Estimates, from a fitted model

Table. ML-estimated dielectric constant.
CaGe₂(BO₄)₂ | 8.0
Cs6CdO4 | 11
Bi₃PO₇ | 36
CaSn(GeO₃)₃ | 9
Ca₄GaIO₈ | 12
GdTiSbO6 | 20
Na₂Mg₂V₃NO₉ | 8
ScMnF5 (Ama2) | 7.9
Sr8Li2Gd2In6O21 | 19
Yb₂MnNiO₆ | 19
pyrochlore Tm₂Ru₂O₇ | 17
Rb1.2K0.8HFO | 7.5
MoS₄Pb | 27
Dy₂N₂Cl₂O₅ | 7.6
CaTi₄Zn₃O₁₂ (Im-3, no. 204) | 140
YSeTbO₂ | 15